Output of a DFT surrogate for known or invented materials (not simulated directly):

With ML-DFT (r2SCAN), we obtain for the CaSnH4Ru2O8(10-2) surface [P21/c, #14] an ionization energy of 3.94 eV. With ML-DFT (r2SCAN), we obtain for the SrCdO2(101) surface [Pnma, #62] an ionization energy of 4.06 eV.